Machine-learning estimates, not calculations

Formula  Method  Remark  Work of separation [J/m^2]
tin (100)/titanium carbide (001) (rock salt structure)  ML-estimated r2SCAN+rVV10  this method has passed no lab check, and failed one on pairs that react  1.2
gadolinium antimonide (100) (Fm-3m) on tin (100) (I4_1/amd)  ML-estimated r2SCAN+rVV10  -  1.1
trichromium silicide (111) (Pm-3n) on thallium(I) oxide (0001) (R-3m)  ML-estimated r2SCAN+rVV10  this method failed a lab check: work of separation  1.5
I4/mcm Ta2Si(211) on P-3m1 La2O2S(01-11)  ML-estimated r2SCAN+rVV10  this method failed a lab check: work of separation  1.4
YCu5 (11-21) (P6/mmm) on Cu6Sn5 (110) (C2/c)  ML-estimated r2SCAN+rVV10  -  2.5
P63/mcm Mn5Ge3(10-10) on Fm-3m Ca(100)  ML-estimated r2SCAN+rVV10  -  1.9
Bi2GeO5 (100) (Cmc2_1) on gallium selenide (0001) (P6_3/mmc)  ML-estimated r2SCAN+rVV10  -  0.2
zirconium monosilicide (010) (Cmcm) on ZrNi3 (0001) (P6_3/mmc)  ML-estimated r2SCAN+rVV10  -  3.6
platinum (110) (Fm-3m) on silicon (100) (Fd-3m)  ML-estimated r2SCAN+rVV10  this method failed a lab check: work of separation  4.7
platinum (111)/Ti-terminated titanium aluminum carbide 312 (0001) (312 MAX structure)  ML-estimated r2SCAN+rVV10  this method has passed no lab check, and failed one on pairs that react  6.1
cobalt (100) (Fm-3m) on platinum (111) (Fm-3m)  ML-estimated r2SCAN+rVV10  -  5.1
titanium aluminide (101)/ditungsten carbide (111) (ζ-Fe2N structure)  ML-estimated r2SCAN+rVV10  this method has passed no lab check, and failed one on pairs that react  3.8
ytterbium disilicide (10-11) (P6/mmm) on copper indium sulfide (110) (I-42d)  ML-estimated r2SCAN+rVV10  this method failed a lab check: work of separation  1.4
tantalum arsenide (101) (I4_1md) on sodium yttrium sulfide (0001) (R-3m)  ML-estimated r2SCAN+rVV10  this method failed a lab check: work of separation  0.4
Pnnm NiSb2(101) on P-3m1 TiSe2(0001)  ML-estimated r2SCAN+rVV10  -  0.4
CsCuO (010) (Cmcm) on potassium telluride (111) (Fm-3m)  ML-estimated r2SCAN+rVV10  -  0.4